# Properties predicted by machine learning for real and hypothetical materials (not calculations)

Q: What does ML-r2SCAN with HSE06's shift give for a-Ta0.44Ti0.25Zr0.16Ge0.15Ox (remark: a learned potential made the glass; this method failed a lab check)?
A: The estimated Tauc gap is 4.44 eV.

Q: What does ML-r²SCAN give for Al18Au3OsPaSr4 [P4/nmm]?
A: The formation enthalpy is -0.42 eV/atom.

Task: estimate the ML-r²SCAN result for a-Te0.64Ta0.36Ox (remark: a learned potential made the glass).
Answer: energy of formation (E_form) -1.96 eV/atom

Q: What does ML-r2SCAN with HSE06 band edges give for the point defect Zn(Hf) in Hf3N2O3 [Cm] (remark: further charges may be stable)?
A: The charge-state transition level (0/-) referenced to the VBM is 0.69 eV.

Q: What does ML-HSE06 give for S on As's site in Si3As2S3 [Cmc21] (remark: further charges may be stable)?
A: The charge-state transition level (+/0) referenced to the VBM is 1.76 eV.

Q: What does ML-r2SCAN with hybrid band edges give for the a-Hf0.9Nd0.1Te1.95/4H-SiC insulator-semiconductor interface (remark: a learned potential made the glass; this method failed a lab check; 4f levels left out)?
A: The conduction band offset (CBO, Hf0.9Nd0.1Te1.95 relative to 4H-SiC) is 0.43 eV.

Q: What does ML-r2SCAN+rVV10 give for ML SnO in contact with MoSi2(110)?
A: The rigid work of separation is 1.30 J/m².

Q: What does ML-r²SCAN give for AcAl2AuHg [Imm2]?
A: The elastic shear modulus is 38.0 GPa.

Task: estimate the ML-r2SCAN+rVV10 with HSE06 band edges result for monolayer Bi2Se3 on RhTe2 (remark: this method failed a lab check).
Answer: ΦBn -0.38 eV

Q: What does ML-r²SCAN give for Tb6Ag3Sn4Pt4 [Pmn21] (remark: 4f levels left out)?
A: The estimated electronic band gap is 0.00 eV.

Task: estimate the ML-r²SCAN result for Ni–Y–Ti metallic glass (76 at.% Ni, 20 at.% Y and 4 at.% Ti) (remark: a learned potential made the glass).
Answer: density (d) 7.55 g/cm3

Task: estimate the ML-r2SCAN+rVV10 with HSE06 band edges result for monoclinic YNbO4(010) covered by SnSe(100) [Pnma].
Answer: band offset VBM(SnSe) − VBM(YNbO4) 3.63 eV